ML estimates

| Formula | Symmetry | System | Functional | Remark | Result |
|---|---|---|---|---|---|
| amorphous Nb50Ti25Si25 oxide | - | - | ML-r2SCAN with HSE06's shift | a learned potential made the glass; this method failed a lab check | estimated Tauc band gap 4.27 eV |
| tetragonal La-Sc-In compound La₉ScIn₂(1 0 4) slab | P4/mmm | - | ML-r2SCAN+rVV10 | - | surface energy per unit area 0.94 J/m2 |
| hexagonal Ba-Cr compound BaCr₃ | P6₃/mmc | Crᵢ migration, path: the easiest | ML-r2SCAN on a learned potential's paths | - | diffusion barrier 0.63 eV |
| Cd₂SeTe (001) covered by Hf₂Ni | - | - | ML-r2SCAN with HSE06 band edges | this method failed a lab check | n-type barrier height -0.02 eV |
| YAgSnSe3 | P3m1 | - | ML-DFT (r2SCAN) | - | isotropic average of the lattice thermal conductivity tensor at room temperature without isotopic disorder (phonon Boltzmann equation, r2SCAN meta-GGA) 0.70 W/(m K) |
| P4/mmm MnIr(110) on Fm-3m SnF3(110) | - | - | ML-r2SCAN+rVV10 | this method failed a lab check | separation work 1.22 J/m2 |
| interface of LaScO₃ with BaZrₓTi₁₋ₓO₃ (x = 0.75) (substrate: SrSnO₃(001)) | - | - | an ML model of a dielectric-dependent hybrid with spin–orbit coupling | this method failed a lab check | CBO (BaZr₀.₇₅Ti₀.₂₅O₃ relative to LaScO₃) -2.06 eV |
| SiGe (110) covered by HfPd₃ | - | - | ML-r2SCAN with HSE06 band edges | this method failed a lab check | n-type barrier height 0.69 eV |
| glassy B₀.₂₈₉C₀.₁₂₂N₀.₅₈₉:H (10 at.% H, ρ = 2.928 g/cm³) | - | - | ML-DFT (r2SCAN) | a learned potential made the glass | εs 7.19 |
| amorphous Ge21Sb13Te60Se6 | - | - | ML-hybrid DFT (HSE06) | a learned potential made the glass | estimated band gap (tail states excluded) 1.27 eV |
| CaScAu2Sn2 | Cmm2 | - | ML-DFT (r2SCAN) | - | bulk modulus 77 GPa |
| LaGe on ZnO(10-10) | - | - | ML-DFT (r2SCAN) | - | energy per unit interface area -2.77 J/m2 |
| O-terminated diamond (111) covered by ErPt₂ | - | - | ML-DFT (r2SCAN) | - | energy per unit interface area -3.63 J/m2 |
| orthorhombic titanium hafnium oxide (Ti₃HfO₈) | Cmmm | (1 0 0) surface plane | ML-DFT (r2SCAN) | - | IP 7.59 eV |
| glassy indium-germanium-tellurium (13 at.% In, 44 at.% Ge and 43 at.% Te) | - | - | ML-r2SCAN+rVV10 | a learned potential made the glass | formation energy per atom 0.00 eV per atom |
| monoclinic CuB₆O₄N₆H₄ | C2/m | - | ML-r2SCAN+rVV10 | - | shear modulus 36.3 GPa |
| rhombohedral potassium bismuth sulfide (KBiS₂) | R-3m | (10-14) surface plane | ML-r2SCAN+rVV10 | - | IP 4.74 eV |
| interface of Si₁₋ₓGeₓ (x = 0.875) with AlₓGa₁₋ₓAs (x = 0.5625) (substrate: AlP(001)) | - | - | ML-HSE06 with spin–orbit coupling | this method failed a lab check | CBO (Al₀.₅₆₂₅Ga₀.₄₃₇₅As relative to Si₀.₁₂₅Ge₀.₈₇₅) -0.05 eV |
| tetragonal lithium uranium oxide (Li₄UO₅) | I4/m | N dopant on an O site | ML-hybrid DFT (HSE06) | further charges may be stable | ε(0/-) − Ev 1.64 eV |
| glassy W₂₇.₃Si₂.₄O₃₇.₂N₃₃ | - | - | ML-r2SCAN+rVV10 | a learned potential made the glass | mass density (ρ) 7.75 g/cm³ |
| Y2HfIr2In3 | Amm2 | - | ML-DFT (r2SCAN) | - | formation energy -0.75 eV per atom |
| orthorhombic Ba-Pd-Ga compound BaPd₂Ga₅ | Immm | - | ML-DFT (r2SCAN) | - | free-carrier plasma frequency 4.87 eV |
| ScGe on InP(001) | - | - | ML-r2SCAN with HSE06 band edges | this method failed a lab check | n-type barrier height 0.16 eV |
| 1L GeS supported on Ca₂N | - | - | ML-r2SCAN+rVV10 with HSE06 band edges | this method failed a lab check | n-type barrier height 0.94 eV |